Estimated by a model fitted to DFT

At the ML-estimated HSE06 level, the S_Ge-Li_i complex in alpha-Ge shows a binding energy in the neutral charge state of 0.61 eV.
According to ML-estimated HSE06, the O_As substitutional defect with the Cl-on-As substitution as its nearest neighbour in zinc-blende AlAs has a Fermi-level-dependent binding energy at the valence band's top of -0.3 eV.
According to ML-predicted r2SCAN, Sb in interstitial configuration in charge state +3 in litharge-type SnO has a hopping barrier for long-range diffusion of 1.09 eV.
At the ML-estimated HSE06 level, the P_O-V_O complex in α-Al2O3 (remark: shallow levels aren't counted) shows a +7/+5 level, VBM-referenced of 0.12 eV.
According to ML-HSE06, a nearest-neighbor pair of Mg in place of one Al atom and a C_Al substitution in wurtzite AlN (P63mc) has an association energy for C_Al(+1) + Mg_Al(-1) → C_Al–Mg_Al(0) of 0.82 eV.
At the surrogate HSE06 level, the W_Hf-W_Hf pair in monoclinic HfO2 shows a reaction energy gain for W_Hf(+1) + W_Hf(+1) → W_Hf–W_Hf(+2) of 0.09 eV.
At the surrogate HSE06 level, P at an O site paired with a Mn atom at an interstitial site in monoclinic Ga2O3 (remark: shallow levels aren't counted) shows a transition level for +2/+1 relative to the VBM of 2.23 eV.
According to ML-HSE06, the Cu_i defect as a nearest neighbour of a single Be interstitial in bulk 2H-MoS2 (remark: shallow levels aren't counted) has a ε(+3/+1) referenced to the valence band edge of 0.28 eV.
At the surrogate HSE06 level, Ag at a B site next to Zr on the B site in zinc-blende BAs (remark: shallow levels aren't counted) shows a ε(+1/0) above the valence band maximum of 0.47 eV.
At the ML-HSE06 level, Ga on the Zr site next to Si in place of one Hf atom in Hf0.5Zr0.5O2 in hafnia's polar orthorhombic form, with Hf and Zr in alternate (001) planes shows a complex binding energy, Ga_Zr(-1) + Si_Hf(-2) → Ga_Zr–Si_Hf(-3) of 0.11 eV.
At the surrogate HSE06 level, Se replacing an O atom paired with substitutional Ti on the Mg sublattice in rock-salt MgO (remark: shallow levels aren't counted) shows a charge transition level (+1/0) below the conduction band minimum of 1.67 eV.
At the estimated HSE06 level, the nearest-neighbour pair of P substituting for N and O substituting for N in cubic BN shows a binding energy (positive if they attract) (between neutral defects) of 0.31 eV.
At the ML-predicted r2SCAN level, C_O–V_O pair with charge +2 in ZrSiO4 (zircon-type) shows a hopping barrier for long-range diffusion of 2.13 eV.
At the ML-estimated HSE06 level, one Y atom in place of a host Ge atom paired with one Mn atom in place of a host Ge atom at nearest-neighbour distance in α-quartz GeO2 (P3121) shows a binding energy (positive if they attract) (Mn_Ge(0) + Y_Ge(-1) → Mn_Ge–Y_Ge(-1)) of 0.32 eV.
At the estimated HSE06 level, a S_Si substitution paired with a Co interstitial in zinc-blende SiGe (an ordered alloy) shows a binding energy for all-neutral constituents of 0.72 eV.
At the ML-HSE06 level, platinum substituting for silicon beside barium substituting for silicon in silicon (remark: shallow levels aren't counted) shows a +2/+1 thermodynamic level (from VBM) of 0.11 eV.